1. AgIrS6 (space group P-31c, No. 163): ML-r2SCAN shifted to the HSE06 gap real part of the refractive index at 589 nm with the electric field perpendicular to c 3.6
2. Th2IrBr2 (space group R-3m): ML-r²SCAN TMF 107 K
3. Cr6Zn5Si (space group Cmmm, No. 65): ML-r²SCAN C_abs/V of a small sphere in water (700–1350 nm) 4.3 μm²/μm³
4. Ba2Ni3PSi4 (space group P-4m2, No. 115): ML-r²SCAN product of resistivity and mean free path 17 ×10⁻¹⁶ Ω m²
5. NaCuF4 (space group P2_1/c, No. 14): ML-r2SCAN+U Young's modulus of elasticity 46 GPa
6. Li2PbP2O7 (space group C2/c, No. 15), at a temperature of 300 K: ML-r²SCAN thermal diffusivity α (lattice only) 0.6 mm²/s
7. As5SbS4 (space group R-3m, No. 166): ML-r²SCAN position of the reflectivity dip 598 nm
8. LaBi2O4I (space group P4/mmm, No. 123): ML-r2SCAN shifted to the HSE06 gap + SOC energy at which direct absorption first reaches 1 per micrometre 1.9 eV
9. SrLaGa8Co6Ni6 (space group P-6m2, No. 187): ML-r²SCAN energy of cohesion 4.1 eV per atom
10. FeIn2 (space group P4/mmm, No. 123): ML-r²SCAN imaginary part of the interband dielectric function at 2 eV 21
11. Ge2FeCoIr2Mg2 (space group P-4m2, No. 115): ML-r²SCAN logarithmic volume derivative of the magnetic moment 1.4
12. ZnTe2 (space group P43212), Te vacancy: ML-DD-RSH-CAM (remark: further charges may be stable) donor ionization energy (1+/0) 1.3 eV
13. Mg2Ag4ZnSb3 (space group P-4m2): ML-r²SCAN Poisson's ratio (μ) 0.40
14. K4Li8V2Ge2O13 (space group P-3m1, No. 164): ML-r2SCAN + SOC SOC-induced valence-band spin splitting 0.0 meV
15. Mg5Mo5Rh8SO (space group C2/m, No. 12): ML-r²SCAN imaginary part of the interband dielectric function at 1 eV 39
16. C24H27N3O8SZn (space group P1, No. 1): ML-r2SCAN+rVV10 cell volume per atom 9.1 A^3/atom